Machine-learning estimates, not calculations

{"formula": "4H-SiC", "sg": "P6₃mc", "case": "Feᵢ-V_C pair", "xc": "ML-HSE", "binding energy (positive if they attract) (between neutral defects) [eV]": 2.86}
{"formula": "baddeleyite-type HfO₂", "case": "Hfᵢ-Mo_Hf pair", "xc": "ML-predicted HSE", "binding energy (positive if they attract) (Mo_Hf(0) + Hf_i(+3) → Mo_Hf–Hf_i(+3)) [eV]": 1.06}
{"formula": "diamond-cubic Ge", "sg": "Fd-3m", "case": "interstitial Cr next to interstitial H", "xc": "ML-HSE", "binding energy (positive if they attract) (Cr_i(+1) + H_i(0) → Cr_i–H_i(+1)) [eV]": 1.64}
{"formula": "baddeleyite (ZrO₂)", "case": "Naᵢ-Ga_Zr pair", "xc": "surrogate HSE", "binding energy (positive if they attract) (Ga_Zr(+1) + Na_i(+1) → Ga_Zr–Na_i(+2)) [eV]": 0.47}
{"formula": "wurtzite BeO", "sg": "P6₃mc", "case": "Naᵢ-Liᵢ pair", "xc": "ML-HSE", "binding energy (positive if they attract) (between neutral defects) [eV]": 2.77}
{"formula": "β-Ga₂O₃", "case": "Liᵢ-Gaᵢ pair", "xc": "ML-predicted HSE", "binding energy (positive if they attract) (Fermi level at the host's own trapped hole's level) [eV]": -0.84}
{"formula": "w-AlN", "case": "V_Al-Ta_Al pair", "xc": "ML-predicted HSE", "binding energy (positive if they attract) (Ta_Al(+1) + v_Al(-3) → Ta_Al–v_Al(-2)) [eV]": 2.17}
{"formula": "wurtzite GaN", "sg": "P63mc", "case": "Ag on Ga's site next to Ge on Ga's site", "xc": "surrogate HSE", "binding energy (positive if they attract) (Fermi level at the conduction band's bottom) [eV]": 0.98}
{"formula": "zinc-blende GaAs", "sg": "F4̄3m", "case": "Crᵢ-F_As pair", "xc": "ML-estimated HSE", "binding energy (positive if they attract) (F_As(-2) + Cr_i(0) → F_As–Cr_i(-2)) [eV]": 1.32}
{"formula": "ceria (CeO₂)", "case": "vanadium in an interstitial position next to Fe on the Ce site", "xc": "ML-estimated HSE", "binding energy (positive if they attract) (Fe_Ce(-2) + vanadium_i(0) → Fe_Ce–vanadium_i(-2)) [eV]": 1.57}
{"formula": "rutile (TiO₂)", "case": "Sb_Ti-Mg_Ti pair", "xc": "ML-predicted HSE", "binding energy (positive if they attract) (between neutral defects) [eV]": 2.68}
{"formula": "cubic In₂O₃", "case": "Nᵢ-C_O pair", "xc": "ML-HSE", "binding energy (positive if they attract) (Fermi level at mid-gap) [eV]": 2.01}